NiTe2(0001) (P-3m1)/YH2(111) (Fm-3m) by ML-r2SCAN+rVV10 (remark: this method failed a lab check) → W_sep 1.31 J m⁻²
P4/nmm Ba2OTe(001) on I-42d CuInSe2(110) by ML-r2SCAN+rVV10 (remark: this method failed a lab check) → W_sep 0.40 J m⁻²
LaMg(110) (Pm-3m)/BaO2(001) (I4/mmm) by ML-r2SCAN+rVV10 (remark: this method failed a lab check) → W_sep 5.87 J m⁻²
NbN(10-10) (P-6m2)/LaPd3(100) (Pm-3m), fit 3 by ML-r2SCAN+rVV10 (remark: this method failed a lab check) → W_sep 2.65 J m⁻²
NdCd(110) (Pm-3m)/NdSb(100) (Fm-3m) by ML-r2SCAN+rVV10 (remark: this method failed a lab check) → W_sep 1.36 J m⁻²
LaCuOSe(102) (P4/nmm)/MoTe2(0001) (P63/mmc) by ML-r2SCAN+rVV10 (remark: this method failed a lab check) → W_sep 0.47 J m⁻²
YRh2(111) (Fd-3m)/WN(0001) (P-6m2) by ML-r2SCAN+rVV10 (remark: this method failed a lab check) → W_sep 5.32 J m⁻²
MnPd(001) (P4/mmm)/Cs2HgO2(001) (I4/mmm) by ML-r2SCAN+rVV10 (remark: this method failed a lab check) → W_sep 0.38 J m⁻²